Approximate values from a learned model for real and hypothetical materials:

Within ML-r²SCAN+rVV10, cubic CsCl(100) on top of cubic TiC(100) (remark: this method failed a lab check) is found to have an interfacial work of separation of 0.3 J m-2.
Within ML-r²SCAN+rVV10, hexagonal Cd(10-11) on top of tetragonal CuAu(101) (remark: this method failed a lab check) is found to have an interfacial work of separation of 1.9 J m-2.